Estimated by a model fitted to DFT

monoclinic HfO2 in P21/c, interstitial Cu next to interstitial Li by ML-HSE06 -> pairing energy ((Cu_i–Li_i)⁻² formed from Cu_i⁻¹ + Li_i⁻¹, energy cost of separating the pair) 0.32 eV